Surrogate-model predictions

disilicon dinitride oxide (Cmc2_1, orthorhombic), Y_Si-Mg_Si associate by surrogate HSE (remark: shallow levels aren't counted) => transition level below conduction band (+1/0) 6.11 eV
alpha-alumina, N_i-Si_Al associate by ML-predicted HSE => binding energy (positive if they attract) (Fermi level at the conduction band's bottom) 0.52 eV